Estimated by a model fitted to DFT

bulk hexagonal BN, +1 state of Ge in interstitial configuration; estimated r2SCAN; long-range migration barrier: 0.26 eV
TiO2 in P42/mnm, interstitial manganese diffusion, rutile, charge +2; ML-predicted r2SCAN; migration enthalpy: 1.03 eV
ZrO2 in P42/nmc, interstitial Ni with charge +1, tetragonal; ML-predicted HSE06; hopping barrier for long-range diffusion: 1.12 eV
4H-SiC, vacancy-assisted N on C sites (with V_C) with charge +1; ML-predicted r2SCAN; rate-limiting migration barrier: 4.26 eV
Ga2O3 in C2/m, I_i(+3), β-phase; surrogate r2SCAN; migration energy: 0.96 eV
GaAs, Cd on the Ga site paired with a Ga vacancy [-4], zinc-blende; ML-estimated r2SCAN; energy barrier for diffusion (excluding formation): 2.03 eV